Learned estimates of DFT results for real and hypothetical materials.

We ran ML-r²SCAN+rVV10 with HSE06 band edges on Fm-3m Pt(100) on I-42d CuAlS2(101) (remark: this method failed a lab check) and found that its electron barrier is 1.97 eV.

When Bi2O3–SnO2–SiO2 glass (35.1 mol% Bi2O3, 32.4 mol% SnO2, 32.4 mol% SiO2) is calculated with ML-DFT-r2SCAN (remark: a learned potential made the glass), the static dielectric constant is 17.8.

When F-terminated diamond(111) with a Hf5Si3 overlayer is calculated with ML-DFT-r2SCAN, the interface energy is -3.83 J/m².

When B_i diffusion in NdCo2B2 (neodymium cobalt boride) [I4/mmm, no. 139] (path: the easiest) is calculated with ML-r²SCAN on a learned potential's paths, the migration barrier is 2.11 eV.

We ran ML-DFT-r2SCAN on crystalline Pd3Zr on amorphous Al2O3 (remark: a learned potential made the glass) and found that its unrelaxed work of separation is 2.59 J/m².

When InSc2Al9 intermetallic [P4/mmm, no. 123] is calculated with ML-DFT-r2SCAN, the shear modulus is 56 GPa.

When V_N (q = 0) in Sc2SnN (scandium tin nitride) [P63/mmc, no. 194] (N-rich) is calculated with ML-DFT-r2SCAN, the formation energy is 5.15 eV.

We ran ML-DFT-r2SCAN on NiPd6Te (nickel palladium telluride) [Fm-3m, no. 225] and found that its formation energy is -0.06 eV/atom.

We ran ML-DFT-r2SCAN on LaLuO3 (lanthanum lutetium oxide) [Pmna, no. 53] and found that its static dielectric constant is 32.4.

When the β-Lu2O3/β-Al1.25In0.25Ga0.5O3 heterojunction, (001) orientation, at the in-plane lattice constant of β-Ga2O3 is calculated with an ML model of a dielectric-dependent hybrid + SOC (remark: this method failed a lab check), the hole barrier from the first layer into the second is 0.83 eV.

When Na2Sn2O3 (sodium tin oxide) [I213, no. 199] is calculated with ML-r²SCAN+rVV10, the shear modulus is 23.7 GPa.

We ran ML-r²SCAN+rVV10 with HSE06 band edges on Ti2AlC(0001) deposited on BaF2(111) (remark: this method failed a lab check) and found that its electron barrier is 1.53 eV.

When a (131) slab of K3Bi2InS6 (potassium bismuth indium sulfide) [C2/m, no. 12] (from the bulk band edges) is calculated with ML-r²SCAN+rVV10, the ionization energy is 4.85 eV.

When the (010) surface of Hf2O(AsO4)2 [C2/m] is calculated with ML-RPBE, the adsorption energy of O by RPBE is 3.05 eV.

When CrRe2O8 (chromium rhenium oxide) [C2/m, no. 12] is calculated with ML-r²SCAN+U, the mean electron effective mass is 1.57 m_e.

We ran ML-r²SCAN+U on SrMgNi(PO4)2 [P-1, no. 2] and found that its predicted band gap is 4.16 eV.